Surrogate-model predictions.

According to ML-r²SCAN, a film of AuBi on amorphous HfSiO₄ (remark: a learned potential made the glass; this method failed a lab check) has an effective work function of 4.39 eV.

According to ML-r2SCAN+rVV10, melt-quenched amorphous SiB₀.₃₇₅N₀.₇₀₈ (density 2.662 g/cm³) (remark: a learned potential made the glass) has a formation energy E_f of -0.46 eV atom⁻¹.

According to ML-r2SCAN+rVV10 with HSE06 band edges, single-layer PtS₂/WSi₂(110) (remark: this method failed a lab check) has an electron barrier height of 1.09 eV.

According to ML-r2SCAN with HSE06 band edges, a Se vacancy defect (v_Se) in AsNaSe₈Y₄ in #9 (at the chemical potential limit most favorable to the defect) (remark: further charges may be stable) has a formation energy with the Fermi level at midgap of 1.83 eV.

At the ML-HSE level, Al at the Ge position (Al_Ge) in Ga₂GeTe in #122 (remark: further charges may be stable) shows a (0/−) thermodynamic transition level above the valence band edge of 0.00 eV.

At the ML-r²SCAN level, amorphous Ge92V8 oxide (remark: a learned potential made the glass) shows an estimated band gap (tail states included) of 3.65 eV.

According to ML-r2SCAN+rVV10, the yttrium nickel selenide Y₅NiSe₄ in #82 has a shear modulus of 40.0 GPa.

At the ML-r2SCAN+U on a learned potential's paths level, Fe migration by the interstitial mechanism in Ta3TiFeO10 in P21 (charge: 2, path: the easiest) shows an activation barrier for hopping of 1.60 eV.

According to an ML model of the study of a defect (r2SCAN, against HSE06's band edges), interstitial Ba in ZnAl2GeN4 in I-42m (remark: further charges may be stable) has an E_form (mid-gap Fermi level, growth conditions favoring the defect) of 8.67 eV.

According to ML-r²SCAN, a C₂NTaYb₂(101̄0) slab in #194 has a surface formation energy of 1.52 J/m2.

According to ML-r2SCAN+rVV10, Pm-3m MgPd(111) on P63/mmc MoS2(0001) (remark: this method failed a lab check) has a work of interfacial separation of 0.97 J/m2.

At the ML-r²SCAN level, an ordered Hf₀.₅Zr₀.₅Ir₃(103) slab in #123 shows an E_vac − EF of 4.56 eV.

According to ML-r²SCAN, the (201) surface plane of scandium zirconium titanium silicide ScZr₄TiSi₄ in #83 has a surface formation energy of 1.97 J/m2.

According to ML-r2SCAN+rVV10, a film of BaS(100) (Fm3̄m) on DyH₂(111) (Fm3̄m) (remark: this method failed a lab check) has a work of interfacial separation of 0.68 J/m2.

At the ML-r2SCAN+rVV10 level, the barium silver plutonium telluride BaAgPuTe₃ in #185 shows an electron band mass of 9.7 m₀.

At the ML-r²SCAN level, a dilute Mn solute in Pd in Fm-3m shows an impurity solution energy relative to its pure element of -1.64 eV.

At the ML-r²SCAN level, melt-quenched amorphous Si₂₃.₉La₁₁.₃O₆₄.₈ (remark: a learned potential made the glass) shows a total dielectric constant (electronic + ionic) of 9.7.

According to ML-r²SCAN, Ta2Ni on Ge(001) has an interface energy E_int of 0.69 J/m2.

At the ML-r²SCAN level, In/Ge site exchange in manganese indium germanide MnInGe in #129 (charge: 0) shows a formation energy of a pair of neighbouring anti-site defects of 0.59 eV.

According to ML-r2SCAN+U and HSE06, CsU2Tl3F12 in C2/m has a static k value of 13.0.

At the ML-r2SCAN+rVV10 level, a film of LaSn₃(111) (Pm3̄m) on InN(0001)A (P6₃mc) (remark: this method failed a lab check) shows a work of interfacial separation of 2.16 J/m2.

According to ML-r²SCAN, Ba5Cu2 in P4/n has an intraband plasma frequency of 1.56 eV.

At the ML-HSE06+SOC level, the InₓAl₁₋ₓAs (x = 0.125)–AlₓGa₁₋ₓAs (x = 0.5625) heterointerface, (110) orientation, at the in-plane lattice constant of GaAs (remark: this method failed a lab check) shows a valence band offset (first layer relative to the second layer) of -0.10 eV.

At the ML-r²SCAN level, amorphous Si37Sc35Ti28 oxide (remark: a learned potential made the glass) shows a total dielectric constant (electronic + ionic) of 12.7.